# Predictions of a model fitted to DFT for real and hypothetical materials

## K2Zr(AsO4)2 (space group P-3)
ML-r2SCAN + SOC results
valence-band spin splitting: 0.0 meV